formula; symmetry; theory; elastic tensor component C11 [GPa]
CrAl3O6; #7; ML-r²SCAN+U and HSE06; 451
GaMnCuSe3; #9; ML-r2SCAN meta-GGA; 98
CuCrTeO6; P312; ML-r²SCAN+U; 324
Ru6La2Ge; #166; ML-r2SCAN meta-GGA; 218
Mo40Cr21Ti3; #65; ML-r2SCAN meta-GGA; 416
CuFeSrSbO6; #7; ML-r2SCAN meta-GGA; 233
Rb2BaAu4; Immm; ML-r2SCAN meta-GGA; 49
C24F28Co2; P-1; ML-r²SCAN+rVV10; 23
Ga5LaAs; #123; ML-r2SCAN meta-GGA; 103
YSr2SbO6; #225; ML-r2SCAN meta-GGA; 304
Pt5Co; #65; ML-r2SCAN meta-GGA; 344
Bi14SnZr8Sb; #58; ML-r²SCAN+rVV10; 147
Ni3Zr; #194; ML-r2SCAN meta-GGA; 309
Li3CsTe2; #12; ML-r²SCAN+rVV10 and r²SCAN; 37
Zn3Ni4Ta; #123; ML-r2SCAN meta-GGA; 277
FeMg3Bi; #221; ML-r2SCAN meta-GGA; 104